At the ML-r2SCAN+rVV10 level, the Cu3Au (111)/FeB-type titanium monoboride (210) interface (remark: this method failed a lab check) shows a work of separation (WoS) of 3.37 J m⁻².

At the ML-r2SCAN+rVV10 level, hexagonal tetraarsenic trisulfide (space group P63mc) (remark: without LO-TO splitting) shows a highest optical phonon frequency at Γ of 383 cm⁻¹.

At the ML-r²SCAN level, orthorhombic AuSnGaScMg (space group Fmmm) shows a resistivity ρ at 300 K of 24.7 μΩ cm.

According to ML-GGA-PBEsol, cubic RhPtHfGe (space group F-43m) has a resistivity ρ at 300 K of 107 μΩ cm.

At the ML-r²SCAN level, tetragonal Pt2V3 (space group I4/mmm) shows a ΔH_f of -0.48 eV per atom.

At the ML-HSE06 with spin–orbit coupling level, the In0.0625Al0.9375As0.3125Sb0.6875/gallium arsenide interface, pseudomorphic on GaSb(001) (remark: this method failed a lab check) shows a conduction band offset E_c(GaAs) − E_c(In0.0625Al0.9375As0.3125Sb0.6875) of -1.00 eV.

According to ML-r²SCAN, a neutral oxygen vacancy defect (Vac_O) in tetragonal Ti2Li2Sb2O (space group I4/mmm) (O-rich growth conditions) has a ΔE_f of 5.91 eV.

According to ML-r²SCAN, orthorhombic GaF2(010) surface (space group Pnma) (from the bulk band edges) has a valence band maximum below the vacuum level of 7.31 eV.

At the ML-r²SCAN level, the interchange of one Rh atom and one Sn atom in tetragonal Sn7Rh3 (space group P4/mmm) (charge: 0) shows a close anti-site pair energy of 2.57 eV.

According to ML-r²SCAN, tetragonal Sb2Tc3(118) surface (space group I4/mmm) has a work function of 4.48 eV.

At the ML-HSE06 with spin–orbit coupling level, AlAs0.5625P0.4375/Ge on Al0.375Ga0.625As(001) (remark: this method failed a lab check) shows a conduction band offset E_c(Ge) − E_c(AlAs0.5625P0.4375) of 0.21 eV.

At the ML-HSE level, AcYAlInCl12 (space group C2) shows a predicted VBM–CBM gap of 4.99 eV.

According to ML-r²SCAN, the (112) surface of Zn2CuC (space group Immm) has a surface energy of 0.85 J m⁻².

According to ML-r²SCAN, tetragonal WLa2O6 (space group P42/mnm) (at T = 300 K) has a monoisotopic lattice thermal conductivity of 3.4 W m⁻¹ K⁻¹.

At the ML-r2SCAN+rVV10 level, Fm-3m LiCl(100) on P3121 GeO2(10-11) (remark: this method failed a lab check) shows a work of interfacial separation of 0.62 J m⁻².

At the ML-r²SCAN level, a-GeO2–ZnO–WO3–In2O3 (43.9 mol% GeO2, 40.8 mol% ZnO, 13.3 mol% WO3, 2 mol% In2O3) (remark: a learned potential made the glass) shows a total dielectric constant (electronic + ionic) of 10.3.

At the ML-r²SCAN level, tetragonal Al6Ru5Ge (space group I41) shows a ΔH_f of -0.71 eV per atom.

At the ML-r2SCAN+rVV10 level, AgRuO(AsO4) (space group P212121) shows a ΔH_f of -1.04 eV per atom.

At the ML-r2SCAN+rVV10 level, the (102) surface of YIrIn (space group Pnma) shows a surface energy of 1.49 J m⁻².

According to ML-r²SCAN, a film of titanium trialuminide on 6H-SiC (000-1) has a specific interfacial energy of 1.62 J m⁻².

According to ML-r2SCAN+rVV10, trigonal La2SiBr2 (space group P-3m1) has an average electron effective mass of 0.37 m₀.

According to ML-r²SCAN, monoclinic BiLu15O16Se8 (space group Cm) has a static dielectric constant ε_0 of 22.3.

According to ML-r2SCAN+rVV10, silicon carbide (100) (F-43m) on barium germanate (001) (P212121) (remark: this method failed a lab check) has a work of interfacial separation of 1.85 J m⁻².

According to ML-r2SCAN+U, NH6AsO4 (space group P21/m) has a hole effective mass m_p* of 14.3 m₀.

According to ML-r²SCAN, monoclinic calcium manganate(10-1) surface (space group P21) has a valence band maximum below the vacuum level of 5.78 eV.

At the ML-r²SCAN level, tetragonal Be4KP3 (space group P4/mmm) shows a ΔH_f of -0.45 eV per atom.

According to ML-r2SCAN+rVV10 with HSE06 band edges, R-3 Mo3Te4(01-12) on P-3m1 SrMg2Sb2(10-11) (remark: this method failed a lab check) has a Schottky barrier Φ_n of 1.34 eV.

At the ML-r2SCAN+rVV10 level, amorphous As4Se84Te12 (remark: a learned potential made the glass) shows a formation energy per atom (E_form) of 0.10 eV per atom.

According to ML-r2SCAN+rVV10 with HSE06 band edges, barium titanate (110) (P4mm) contacted by Ti2AlN (0001) (P63/mmc) (remark: this method failed a lab check) has a Schottky barrier Φ_n of 0.01 eV.

According to ML-GGA-PBEsol, tetragonal Al9Ga3Cu2Te6Pd (space group P-4m2) has an incompressibility of 60 GPa.

According to ML-r²SCAN, amorphous Sb93Al7 oxynitride with 37% N (remark: a learned potential made the glass) has a formation energy per atom (ΔE_f) of -1.17 eV per atom.

At the ML-r²SCAN level, orthorhombic ZrIr2Ba3O9 (space group Fmm2) shows a shear elastic modulus of 70 GPa.